These calculated values have been blurred a little, so none is exact.

Property: transition level above valence band (0/-2); system: an Al dopant on a Si site adjacent to a P dopant on a Si site (Al_Si–P_Si) in hafnon (hafnium(IV) silicate) (remark: Al_Si–P_Si(-2) has rearranged away from the named sites); approximate r²SCAN value: about 5.02 eV.
This section concerns Al on Hf's site next to Sc on Hf's site in HfO2 (Pca21) (remark: the host may rearrange around Al_Hf–Sc_Hf(0)), whose transition level above valence band (0/-2) in approximate r²SCAN is about 0.34 eV.
For an Al dopant on a Hf site adjacent to a S dopant on an O site (Al_Hf–S_O) in m-hafnium(IV) oxide (remark: Al_Hf–S_O(+7) has rearranged away from the named sites; the host may rearrange around Al_Hf–S_O(+7); Al_Hf–S_O(+7) may not be converged; the host may rearrange around Al_Hf–S_O(+5); Al_Hf–S_O(+5) may not be converged; a level of Al_Hf–S_O may be missing), we find the approximate HSE transition level above valence band (+7/+5) to be 0.37 eV.
For a substitutional Al dopant adjacent to a substitutional Si dopant (Al_C–Si_C) in carbon (C) (Fd-3m), the transition level above valence band (0/-1) expected from approximate r²SCAN is 2.60 eV.
Density functional theory with approximate r²SCAN puts the transition level above valence band (+6/+4) for a Ca dopant on a Hf site adjacent to a S dopant on an O site (Ca_Hf–S_O) in monoclinic hafnium(IV) oxide (remark: the host may rearrange around Ca_Hf–S_O(+6); Ca_Hf–S_O(+6) may not be converged; Ca_Hf–S_O(+4) may not be converged) at about 0.16 eV.
The approximate HSE value of the transition level above valence band (0/-1) for a vacancy on the Si sublattice (V_Si) in zirconium(IV) silicate (ZrSiO4) (I41/amd) (remark: v_Si(0) can rearrange into a lower defect; the host may rearrange around v_Si(0); the host may rearrange around v_Si(-1); v_Si can rearrange into a lower defect) is 2.1 eV.
Approximate r²SCAN predicts the transition level above valence band (+1/0) for interstitial C next to interstitial C in 4H-SiC (P63mc) to be about 0.2 eV.
Our approximate HSE estimate of the transition level above valence band (-1/-3) for a Si dopant on a Hf site adjacent to a W dopant on a Hf site (Si_Hf–W_Hf) in ordered Hf0.5Zr0.5O2 (Pc, ordered alloy) (remark: some electrons of Si_Hf–W_Hf(-3) may be the host's own) is 4.40 eV.
Estimated transition level above valence band (+2/+1) for a N dopant on an O site adjacent to a Sc dopant on a Hf site (N_O–Sc_Hf) in ordered Hf0.5Zr0.5O2 (Pc, ordered alloy) (approximate HSE): 1.92 eV.
The approximate HSE data give the transition level above valence band (+1/0) for a N dopant on an O site adjacent to a Si dopant on an Y site (N_O–Si_Y) in cubic yttrium sesquioxide (Ia-3) as 2.27 eV.
In this work, the transition level above valence band (+1/0) for C on O's site next to C on O's site in monoclinic HfO2 (P21/c) (remark: a level of C_O–C_O may be missing) at the approximate r²SCAN level is 3.10 eV.
The value we adopt for the approximate PBE0 transition level above valence band (0/-1) of Ge on Al's site next to Li on Al's site in wurtzite AlN (P63mc) is 1.77 eV.
With approximate HSE, the transition level above valence band (+1/0) for an Al dopant on a Ga site adjacent to a Mn dopant on a Ga site (Al_Ga–Mn_Ga) in gallium mononitride (GaN) is 0.95 eV.
The approximate HSE value of the transition level above valence band (+2/0) for a S dopant on an O site adjacent to a S dopant on an O site (S_O–S_O) in β-gallium sesquioxide is 1.33 eV.
In approximate PBE0, the transition level above valence band (+2/+1) associated with a Mg dopant on a Hf site adjacent to a N dopant on an O site (Mg_Hf–N_O) in monoclinic hafnium(IV) oxide (P21/c) is 2.55 eV.
If you need the transition level above valence band (+2/+1) for Sr on Hf's site next to Ta on Hf's site in monoclinic HfO2 (P21/c) (remark: the host may rearrange around Sr_Hf–Ta_Hf(+2); the host may rearrange around Sr_Hf–Ta_Hf(+1)), approximate HSE gives about 0.64 eV.
Our approximate r²SCAN estimate of the transition level above valence band (+2/+1) for N on O's site next to N on O's site in monoclinic ZrO2 (P21/c) is about 2.01 eV.
The predicted transition level above valence band (-1/-3) for an Al dopant on a Hf site adjacent to a vacancy on the O sublattice (Al_Hf–V_O) in ordered Hf0.5Zr0.5O2 (Pc, ordered alloy), using approximate HSE, is 5.45 eV.
